Output of a DFT surrogate for known or invented materials (not simulated directly):

| Formula | Symmetry | Case | Functional | Energy to exchange two nearby atoms [eV] |
|---|---|---|---|---|
| Li8As2Se | R-3m, rhombohedral | lithium–arsenic anti-site defect pair, charge: 0 | ML-r²SCAN+rVV10 | 4.0 |